{"formula": "hexagonal Ba4Tl4Ru3O13 (10-13)", "sg": "P6_3mc", "xc": "ML-r²SCAN", "IP [eV]": 3.37}
{"formula": "Ba(110) deposited on LaScO3(001) (orthorhombic perovskite type)", "xc": "ML-r2SCAN+rVV10 with HSE06 band edges", "n-type Schottky barrier height [eV]": 1.33}
{"formula": "film of rhombohedral Ca2PI(10-14) on cubic Rb2SnCl6(111)", "xc": "ML-r2SCAN+rVV10 with HSE06 band edges", "E_v(Ca2PI) - E_v(Rb2SnCl6) [eV]": 3.25}
{"formula": "Tb4TaBSe2S3", "sg": "Pnma", "xc": "ML-r²SCAN", "formation energy [eV per atom]": -1.83}
{"formula": "GaGeSe glass (atomic ratio Ga:Ge:Se = 7:10:83)", "xc": "ML-r2SCAN with HSE06's shift", "remark": "a learned potential made the glass; this method failed a lab check", "estimated Tauc optical gap [eV]": 1.51}
{"formula": "hexagonal Ba3Ca10BiTe7", "sg": "P-6m2", "xc": "ML-r2SCAN+rVV10", "remark": "without LO-TO splitting", "ω_max(Γ) [cm^-1]": 205}
{"formula": "1L-SnSe2 contacted by Ru(11-20)", "xc": "ML-r2SCAN+rVV10", "work per unit area to rigidly separate the interface [J/m2]": 6.39}
{"formula": "orthorhombic BaCa2Sn2O7", "sg": "Cmc2_1", "case": "temperature: 300 K", "xc": "ML-r²SCAN", "lattice thermal conductivity κ_pure of isotopically pure material [W/mK]": 3.5}
{"formula": "trigonal HfV3As2Sb2", "sg": "P3m1", "xc": "ML-r²SCAN", "formation energy [eV per atom]": -0.55}
{"formula": "β-Al0.5In0.25Ga1.25O3/β-Al0.5Ga1.5O3 on β-Al0.5In0.25Ga1.25O3(010)", "xc": "an ML model of a dielectric-dependent hybrid + SOC", "remark": "this method failed a lab check", "E_c(β-Al0.5Ga1.5O3) - E_c(β-Al0.5In0.25Ga1.25O3) [eV]": 0.23}
{"formula": "amorphous Ge35Si9As7S49", "xc": "ML-r2SCAN+D3", "remark": "a learned potential made the glass", "energy of formation [eV per atom]": -0.25}
{"formula": "BL Ta3TeCl7", "xc": "ML-r2SCAN+rVV10", "remark": "this method failed a lab check", "W_sep [J/m2]": 0.242}